Estimates, from a fitted model

# ML-estimated band gap [eV]; ML-estimated characteristic Debye temperature [kelvin]
Be2AgGaSe4 (beryllium silver gallium selenide) (No. 121), 2.72 289
LiMg2H7Re, 3.26 455
Sb3ScS6, 1.37 242
Mg0.94Ca0.06Cu2O2 (magnesium calcium copper oxide), 2.88 376
Hg3Bi2(SeCl4)2, 3.09 134
PbIr2V2S11 (Cm), 0.83 254
Pb0.65Sr0.35Se (lead strontium selenide), 1.30 194
RbSmSnSe4 (rubidium samarium tin selenide), 1.89 161
LiYbS2 (lithium ytterbium sulfide), 2.70 304
Cu0.96Ni0.04Bi2O4 (copper nickel bismuth oxide), 1.62 245
Ag2BaGeS0.8Te3.2, 1.10 151
CaNb2V2O11 (calcium niobium vanadium oxide), 2.23 440
CaSb4Se2Cl6O16, 3.46 229
Zn3Ga2Hg2S8 (zinc gallium mercury sulfide), 2.49 255
CaGeB3, 1.41 603
BaSiBi2O6, 3.23 298
Zn0.7Cd0.3Se, 2.29 238
Ga0.7As0.35In0.3P0.65, 1.86 350
In0.87Ga0.13N (indium gallium nitride), 1.17 404
K3NaSn3S8 (potassium sodium tin sulfide), 2.70 198
BiI0.5Br0.5, 0.15 106
Cs2SnBr0.17Cl5.83 (Fm-3m), 4.48 131
NaPr0.36Nd0.64Te2 (sodium praseodymium neodymium telluride) (No. 166), 1.93 189
Ca5Pr3O9F, 5.22 443
ScI3, 2.76 134
LiEuF3, 3.72 391
Lu0.1In1.9O3, 3.53 416
Zn0.21Ga0.8Sb0.79Te0.2, 0.91 259
InBi0.3Sb1.7S4Cl, 1.72 208
K3Cr(SeH)6, 1.76 179
Gd0.25Sm3.75Se3O4, 1.81 281
Al0.96Mn0.04N (aluminum manganese nitride), 5.10 901